Estimates, from a fitted model

Columns: ML-estimated E_g [electron-volts]; ML-estimated enthalpy of formation [eV/atom]; ML-estimated bulk modulus [GPa]; ML-estimated linear thermal expansion coefficient [10⁻⁶/K]; ML-estimated Debye temperature [K]
Lu₀.₆₂Tb₀.₃₈VO₄ | 3.58 -3.2 136 4.5 408
Cu₁.₈₅Ba₀.₆₆Hg₀.₁₃₂Cd₀.₃₀₈SnS₄.₁ | 1.54 -0.78 58 10.5 260
Rb₄Zn₃Cu₃Ge₃Se₁₁ | 1.79 -0.77 27.4 19.5 200
FeBr₁.₉₆Cl₀.₀₄ | 3.98 -0.9 21.3 21.7 166
AgAl0.6Ga0.4Te2 | 1.76 -0.39 42.6 7.6 184
CsZr₀.₃W₁.₇O₆ | 3.45 -2.4 68 11.7 283
EuC₆N₁.₈O₇.₂ | 3.25 -1.2 28.0 13.5 274
CuIr₂O₆ | 0.38 -0.78 231 6.0 399
Li₀.₆Ag₀.₄InO₂ | 2.81 -1.7 120 11.3 358
Hf6Ir3C6S6N14 | 2.53 -0.69 74 6.0 263
SrAg₂GeO₄ | 2.13 -1.6 84 11.8 252
Mg₀.₀₆Ba₀.₉₄ClF | 7.74 -3.6 45.7 24.9 254
Ba₁.₅Hg₁.₅Ta₅NO₁₄ | 2.91 -2.7 159 5.2 353
Na₅AlS₃.₇₅Se₀.₂₅ | 3.40 -1.4 30.9 26.6 306
Al0.56Ga0.44N | 4.67 -1.3 206 3.8 764
Cd₀.₁Li₀.₉GaO₂ | 4.77 -2.3 93 11.1 508
In₀.₀₁Ga₀.₀₁Sn₀.₉₉Ge₀.₀₂Te | 0.26 -0.29 36.5 18.7 193
YInSi₂O₇ | 5.72 -3.1 156 3.9 543
cubic Rb₆PS₅I (space group F4̄3m) | 3.07 -1.3 17.0 33.3 150
Si₀.₂Te₀.₃₇Pb₀.₈Se₀.₆₃ | 0.59 -0.41 37.5 17.4 167
Sr₁₁YTi₆Al₃O₂₉ | 3.81 -3.4 137 10.2 522
CuIn0.7Al0.3Se2 | 1.34 -0.60 60 8.7 233
orthorhombic B₁₅Li (space group Imma) | 1.17 -0.17 188 6.9 1283
Hg0.8Cd0.2S | 1.17 -0.33 54 5.4 167